Estimated by a model fitted to DFT

Task: estimate the surrogate HSE06 result for a vacancy of Si next to interstitial Cu in 3C-SiC (remark: shallow levels aren't counted).
Answer: 0/-1 thermodynamic level below the CBM 0.39 eV

Task: estimate the ML-predicted HSE06 result for Cl occupying one O site as a nearest neighbour of the Fe-on-Zr substitution in baddeleyite (ZrO2) (remark: shallow levels aren't counted).
Answer: -1/-2 level below the conduction band minimum 0.05 eV

Task: estimate the ML-predicted HSE06 result for the 1NN complex of the Mo_B substitutional defect with Ag at a site normally held by B in h-BN (P63/mmc) (remark: shallow levels aren't counted).
Answer: transition level below conduction band (+2/+1) 4.63 eV

Task: estimate the ML-estimated HSE06 result for Nb replacing a Hf atom paired with interstitial Cr in monoclinic HfO2 (remark: shallow levels aren't counted).
Answer: E_C − ε(+3/+2) 3.07 eV

Task: estimate the ML-HSE06 result for the Sc_Si substitutional defect and O on the Si sublattice side by side in low quartz (SiO2) (remark: shallow levels aren't counted).
Answer: transition level below conduction band (-1/-2) 2.14 eV

Q: What does surrogate HSE06 give for Hf on Al's site next to interstitial Cr in α-Al2O3 (R-3c) (remark: shallow levels aren't counted)?
A: The transition level below conduction band (+2/+1) is 3.84 eV.

Q: What does ML-estimated HSE06 give for a nearest-neighbor pair of a vacancy on the phosphorus site and a Ba_In substitution in zinc-blende InP (remark: shallow levels aren't counted)?
A: The charge transition level (+2/0) below the conduction band minimum is 0.81 eV.

Q: What does ML-predicted HSE06 give for the nearest-neighbour configuration of Al substituting for Ga and substitutional Mo on the Ga site in wurtzite GaN (P63mc) (remark: shallow levels aren't counted)?
A: The +2/+1 thermodynamic level below the CBM is 1.68 eV.

Q: What does surrogate HSE06 give for interstitial F paired with a K atom at an interstitial site in zinc-blende SiGe (F-43m) (an ordered alloy) (remark: shallow levels aren't counted)?
A: The CBM-referenced depth of ε(+2/0) is 1.03 eV.

Task: estimate the ML-estimated HSE06 result for a complex of the Li_i defect and the Cl_i defect at nearest-neighbour separation in Si-I (remark: shallow levels aren't counted).
Answer: transition level below conduction band (+1/0) 0.32 eV

Task: estimate the surrogate HSE06 result for phosphorus in place of one oxygen atom beside indium at a gallium site in beta-Ga2O3 (remark: shallow levels aren't counted).
Answer: depth of the +3/+1 level below the CBM 2.39 eV

Q: What does ML-estimated HSE06 give for P substituting for Hf in the first coordination shell of Ba at a site normally held by Zr in HfZrO4 (Pc) (an ordered alloy) (remark: shallow levels aren't counted)?
A: The depth of the +1/-1 level below the CBM is 4.01 eV.

Task: estimate the ML-HSE06 result for Al on Si's site next to Te on N's site in sinoite (Si2N2O) (remark: shallow levels aren't counted).
Answer: CBM-referenced depth of ε(+2/+1) 6.1 eV

Task: estimate the estimated HSE06 result for Y on the Si sublattice adjacent to C substituting for Hf in HfSiO4 (I41/amd) (remark: shallow levels aren't counted).
Answer: CBM-referenced depth of ε(-1/-3) 2.07 eV

Task: estimate the ML-predicted HSE06 result for one Te atom in place of a host O atom immediately neighbouring the Be-on-Ge substitution in rutile GeO2 (P42/mnm) (remark: shallow levels aren't counted).
Answer: transition level below conduction band (-1/-2) 1.14 eV

Q: What does ML-HSE06 give for the Fe interstitial with Ca on the Y sublattice as its nearest neighbour in cubic Y2O3 (remark: shallow levels aren't counted)?
A: The distance of the +1/0 level below the conduction band is 3.15 eV.

Task: estimate the surrogate HSE06 result for one F atom in place of a host O atom adjacent to the As-on-O substitution in rutile SnO2 (remark: shallow levels aren't counted).
Answer: +6/+4 level below the conduction band minimum 2.12 eV

Q: What does ML-estimated HSE06 give for a complex of substitutional arsenic on the zinc sublattice and hafnium substituting for gallium in InGaZnO4 (P2/m) (an ordered alloy) (remark: shallow levels aren't counted)?
A: The charge transition level (+4/+2) below the conduction band minimum is 1.55 eV.

Task: estimate the estimated HSE06 result for La on Mo's site next to interstitial Be in bulk 2H-MoS2 (remark: shallow levels aren't counted).
Answer: +1/0 thermodynamic level below the CBM 0 eV

Q: What does surrogate HSE06 give for a complex of the Ga_N substitutional defect and C occupying one Si site at nearest-neighbour separation in beta-Si3N4 (P63/m) (remark: shallow levels aren't counted)?
A: The charge transition level (+4/+2) below the conduction band minimum is 5.69 eV.